compound  space group  case  method  remark  result
RhLa4PS2(001) slab  P2/m  -  ML-RPBE  -  adsorption energy of atomic hydrogen at the GGA-RPBE level -0.64 eV
LiY  R-3m  (0001) surface  ML-r²SCAN+D4  -  electron work function 3.11 eV
Sc2SrF8  C2/m  Sr antisite on the Sc site, in the growth that favours it most  ML-r²SCAN with HSE06 band edges  further charges may be stable  energy of defect formation with the Fermi level at the gap centre -0.49 eV
Ba4Si3GeAs6N2  P-1  -  ML-r²SCANh  without LO-TO splitting  maximum zone-center phonon frequency (no LO-TO splitting) 960 1/cm